Estimates for ideal, clean interfaces

Calculations on a film of cubic ScAs(100) on MgCu2-type ZrW<sub>2</sub>(110) with ML-predicted r²SCAN+rVV10 yield a W<sub>sep</sub> of 2.7 J m-2. With ML-predicted r²SCAN+rVV10, we obtain for a film of t-ZrO<sub>2</sub>(101) on orthorhombic PbBr<sub>2</sub>(100) a W<sub>sep</sub> of 0.35 J m-2. Calculations on a film of tetragonal LuVO<sub>4</sub>(100) on trigonal BiPO<sub>4</sub>(10-10) with ML-predicted r²SCAN+rVV10 yield a W<sub>sep</sub> of 1.44 J m-2. With ML-predicted r²SCAN+rVV10, we obtain for a film of cubic GeTe(110) on tetragonal CuAlS<sub>2</sub>(110) a W<sub>sep</sub> of 0.5 J m-2. With ML-predicted r²SCAN+rVV10, we obtain for a film of B1 MgO(100) on rhombohedral AgScO<sub>2</sub>(01-12) a W<sub>sep</sub> of 0.85 J m-2. With ML-predicted r²SCAN+rVV10, we obtain for a film of tetragonal CuAu(001) on pyrochlore Bi<sub>2</sub>Ir<sub>2</sub>O<sub>7</sub>(100) a W<sub>sep</sub> of 1.98 J m-2. Calculations on P63/mcm Y5Ge3(10-10) on P4/mmm BaNb4O6(001) with ML-predicted r²SCAN+rVV10 yield a W<sub>sep</sub> of 2.21 J m-2. Calculations on Pm-3m ScPt(110) on Pm-3m MgAu(110) with ML-predicted r²SCAN+rVV10 yield a W<sub>sep</sub> of 2.42 J m-2.